Estimates, from a fitted model

# ML-estimated formation enthalpy [eV/atom]; ML-estimated Debye characteristic temperature [K]; ML-estimated volume per atom V₀ [Å³/atom]
BaKF₃: -3.7, 280, 20
MnH₅ (Pbcm, orthorhombic): 0.08, 440, 7.8
H2Pb: 0.23, 140, 16.0
EuY2O4 (Pnma): -3.8, 420, 14.7
GdCo₀.₉₆Mn₀.₀₄O₂.₉₆₈: -2.6, 450, 10.6
LaNaRb₂Cl₆: -2.4, 190, 32
AsH₃ (arsine): 0.13, 180, 14.8
Cu₈Co₃: 0.07, 370, 11.6
LiCu (Fm-3m, cubic): -0.05, 290, 13.2
NiZn₃: -0.23, 350, 13.2
Pr₄Se₃NCl₃: -2.3, 230, 25
LaF₂ (lanthanum difluoride): -3.9, 310, 16.8
Ga2Ge2O7: -2.1, 490, 11.8
RhRbCs₂F₆: -2.6, 220, 19.5
K₂PdI₂Br₄ (I4/mmm, tetragonal): -1.0, 130, 34
Pd₂NiZn₂O₇: -1.1, 410, 10.7
Sr2Zr2Ga2S9: -1.7, 280, 23
CrTiCaS₄F: -1.9, 370, 18.2
Ta2S3O14: -2.0, 360, 12.7
W₂Ti: -0.02, 360, 16.5
Tl₂CS₂: -0.09, 130, 24
KHCl₂: -1.5, 230, 24
Co₁.₁₅Al₁.₈₅O₄: -2.8, 730, 9.6
ClF (chlorine monofluoride): -0.50, 170, 20